Properties predicted by machine learning for materials that may not exist (not calculations).

* (101) tetragonal CaGeF6 surface [P4222], from the bulk band edges: ML-HSE VBM depth below vacuum 11.17 eV
* (100) cubic Sc3NbSn3O13 surface [Pm-3m], from the bulk band edges: ML-r²SCAN VBM depth below vacuum 6.99 eV
* (010) orthorhombic HfGeO4 surface [Cmmm], from the bulk band edges: ML-r²SCAN VBM depth below vacuum 7.96 eV
* KY(NbO4)F [C2/m], (001) surface, from the bulk band edges: ML-HSE VBM depth below vacuum 7.19 eV